Within ML-HSE06 with spin–orbit coupling, the InP/GaAs1−xSbx (x = 0.5625) heterojunction, (001) orientation, at the in-plane lattice constant of GaAs (remark: this method failed a lab check) is found to have an electron barrier from the first layer into the second of 0.34 eV.
the Si0.15625Ge0.71875Sn0.125/Si1−xGex (x = 0.1875) heterojunction, (110) orientation, at the in-plane lattice constant of Ge was studied in ML-HSE06 with spin–orbit coupling (remark: this method failed a lab check), where its electron barrier from the first layer into the second equals -0.24 eV.
Within ML-HSE06 with spin–orbit coupling, MgS/GaAs0.125P0.5Sb0.375 on Ge(110) (remark: this method failed a lab check) is found to have an electron barrier from the first layer into the second of -0.35 eV.
Within ML-HSE06 with spin–orbit coupling, the InxAl1−xAs (x = 0.8125)/InAs heterojunction, (001) orientation, at the in-plane lattice constant of GaSb (remark: this method failed a lab check) is found to have an electron barrier from the first layer into the second of -0.24 eV.